Machine-learning estimates, not calculations

ML-estimated r²SCAN+rVV10 gives cubic NbN(100) on orthorhombic BaZnOS(010) (remark: this method failed a lab check: work of separation) a work of separation W_sep of 0.7 J m⁻².
ML-estimated r²SCAN+rVV10 gives cubic SiC2N4(100) on cubic LiI(100) a work of separation W_sep of 0.3 J m⁻².
ML-estimated r²SCAN+rVV10 predicts that tetragonal Hf2Si(101) on orthorhombic Ru5Si3(100) has a work of separation W_sep of 5 J m⁻².
ML-estimated r²SCAN+rVV10 predicts that trigonal La2O2S(01-11) on trigonal BaMg2Bi2(10-11) has a work of separation W_sep of 0.7 J m⁻².
ML-estimated r²SCAN+rVV10 gives W(100) (Im-3m) on tetragonal Nb4N5(100) a work of separation W_sep of 4 J m⁻².
ML-estimated r²SCAN+rVV10 gives the Cu(001)/Ni2Si(210) (Co2Si type) interface (remark: this method has passed no lab check, and failed one on pairs that react) a work of separation W_sep of 3.4 J m⁻².
ML-estimated r²SCAN+rVV10 gives cubic ScPt3(100) on tetragonal LaSF(001) (remark: this method failed a lab check: work of separation) a work of separation W_sep of 1.9 J m⁻².
ML-estimated r²SCAN+rVV10 predicts that hexagonal MoP(10-11) on tetragonal KN3(100) (remark: this method failed a lab check: work of separation) has a work of separation W_sep of 1 J m⁻².